Estimates, from a fitted model

We take the ML-estimated E_g of La2Mn0.9Ni0.1TiO6 to be 1.9 eV.
We take the ML-estimated E_g of Li6FeSn2I8Cl8 to be 1.7 eV.
We take the ML-estimated E_g of SbTe2Se0.2S1.8I3 to be 1.2 eV.
We take the ML-estimated E_g of K0.25Rb0.75SnI3 (#62) to be 1.5 eV.